{"formula": "Rh-Os compound Rh₃Os", "sg": "Fm3̄m", "case": "(110) face", "xc": "ML-r²SCAN", "r2SCAN-calculated adsorption energy E_ads for NH₃ [eV]": -1.1}
{"formula": "amorphous (Y₂O₃)₀.₂₅(TiO₂)₀.₄(SiO₂)₀.₃₅", "xc": "ML-r²SCAN", "remark": "a learned potential made the glass", "predicted band gap including tail states [eV]": 3.4}
{"formula": "ZnSnGe2O6", "sg": "Pmma", "case": "(001) surface", "xc": "ML-r²SCAN", "surface formation energy [J/m2]": 0.3}
{"formula": "bilayer FeO(OH)", "xc": "ML-r2SCAN+rVV10", "remark": "this method failed a lab check", "interfacial work of separation [J/m2]": 0.91}
{"formula": "Mg14GaSb", "sg": "Amm2", "case": "(011) surface", "xc": "ML-r²SCAN", "workfunction [eV]": 3.7}
{"formula": "film of Cu₃Au (111) on InTaO₄ (010)", "xc": "ML-r2SCAN+rVV10 with HSE06 band edges", "n-type barrier height [eV]": 2.1}
{"formula": "Sr-La-In-Ag compound Sr₈LaIn₃Ag₇", "sg": "P3̄m1", "xc": "ML-r²SCAN", "r2SCAN plasma frequency [eV]": 2.5}
{"formula": "Cu₂GaRhO₄ (copper gallium rhodium oxide)", "sg": "P3̄m1", "xc": "ML-r2SCAN+U", "electron effective mass m* [m₀]": 0.7}